This document contains no calculations or measurements, only machine-learned estimates of what each named method would give. Some random noise has been added.

Going by ML-predicted r2SCAN meta-GGA, the solute segregation energy (energy with the dopant at its preferred interface site less that with it in the semiconductor) for the Bi/Si(001) interface with a single Bi atom replacing Si (remark: an idealized interface) should be -1.46 eV.
The ML-predicted r2SCAN meta-GGA value of the solute segregation energy (energy with the dopant at its preferred interface site less that with it in the semiconductor) for a single Co interstitial at the CaSi/SiGe(001) interface (remark: an idealized interface) is -1.23 eV.
When a pair made of Sc incorporated on the Si sublattice and vanadium incorporated on the Si sublattice in zinc-blende Si0.5Ge0.5 (F-43m, No. 216, ordered alloy phase) is treated with ML-predicted HSE06 hybrid DFT, the pair binding energy for neutral defects (energy released on pairing) is 1.7 eV.
Within ML-predicted HSE06 hybrid DFT, the pairing energy (positive = bound) for neutral pair from neutral constituents for the chlorine-chlorine pair (Cl$_{\mathrm{i}}$–Cl$_{\mathrm{i}}$) in diamond-cubic Ge comes to 0.04 eV.
Within ML-predicted HSE06 hybrid DFT, the E_bind (positive = bound) for neutral pair from neutral constituents for the vacancy–sodium complex (V_C–Na_C) in cubic diamond (carbon) comes to 7.44 eV.
For the work of separation (relaxed, with the impurity staying on whichever surface gives the lower energy) for W(110) on SiO2(0001) (quartz type) with P at 4.9 atoms per nm² where the two meet (remark: not checked against measurements), the ML-predicted r2SCAN meta-GGA value is 0.1 J/m^2.
